A fitted model's guesses for materials that may not exist

| Formula | Space group | Case | Theory | Remark | Result |
|---|---|---|---|---|---|
| Zn(0001) deposited on BaSO<sub>4</sub>(001) | - | - | ML-r2SCAN+rVV10 with HSE06 band edges | - | electron barrier 3.96 eV |
| amorphous Si81La10B9 oxynitride with 88% N | - | - | ML-r2SCAN with HSE06's shift | a learned potential made the glass; this method failed a lab check | predicted Tauc gap 4.38 eV |
| NaTa0.25Nb0.75O3/KTaO3 on SrTiO3(001) | - | - | an ML model of a dielectric-dependent hybrid + spin-orbit coupling | this method failed a lab check | hole barrier from the first layer into the second 0.09 eV |
| bilayer TaSe2 (group 160) | - | - | ML-r2SCAN+rVV10 | this method failed a lab check | work of separation 0.359 J/m² |
| tantalum beryllium niobium nitride (Ta<sub>3</sub>Be<sub>6</sub>NbN<sub>8</sub>) | P-6m2 | neutral N monovacancy (VN), μ_N at the N-rich limit | ML-r2SCAN | - | formation energy 3.92 eV |
| vanadium nitride (V<sub>4</sub>N<sub>3</sub>) | Imm2 | (013) face | ML-r2SCAN | - | adsorption energy of O by r2SCAN -2.34 eV |
| ZrC(AsO<sub>4</sub>)<sub>2</sub>(101) surface | C2/m | - | ML-r2SCAN+rVV10 | - | ionization energy 7.56 eV |
| radium platinum titanium oxide (Ra<sub>2</sub>PtTiO<sub>6</sub>) | Fm-3m | (211) face | ML-r2SCAN+U | - | surface energy 1.22 J/m² |
| a-Y<sub>0.58</sub>Sc<sub>0.24</sub>Zr<sub>0.11</sub>Hf<sub>0.07</sub>O<sub>1.59</sub> | - | - | ML-r2SCAN with HSE06's shift | a learned potential made the glass; this method failed a lab check | predicted Tauc gap 5.35 eV |
| BaNH | Pnma | Ba monovacancy (VBa), in the growth environment that most promotes this defect | ML-r2SCAN with HSE06 band edges | further charges may be stable | formation energy with Fermi level in mid gap 2.23 eV |
| Mg<sub>0.375</sub>Cd<sub>0.1875</sub>Zn<sub>0.4375</sub>O/CdZnO (Cd fraction 0.125), coherently strained to (0001)-oriented In<sub>0.0625</sub>Ga<sub>0.9375</sub>N | - | - | ML-HSE06 + spin-orbit coupling | this method failed a lab check | hole barrier from the first layer into the second -0.34 eV |
| Ag<sub>3</sub>NTeO<sub>3</sub> | Cmme | Ag monovacancy (VAg) | ML-HSE06 | further charges may be stable | transition level above valence band (0/-1) 0.42 eV |
| a-SiO<sub>2</sub>/a-HfO<sub>2</sub> interface with Ta–V oxide interlayer (cation ratio 75:25) | - | - | ML-r2SCAN | a learned potential made the glass; this method failed a lab check; the HfO2 is largely crystalline | threshold shift -0.285 V |
| strontium erbium telluride (SrEr<sub>2</sub>Te<sub>4</sub>) | R-3m | - | ML-HSE06 | 4f levels left out | predicted band gap 1.67 eV |
| amorphous Ga39Te47Se14 | - | - | ML-r2SCAN+rVV10 | a learned potential made the glass | Young's modulus 30.3 GPa |
| amorphous Si65Ca35 oxide | - | - | ML-r2SCAN+rVV10 | a learned potential made the glass | density 2.64 g/cm³ |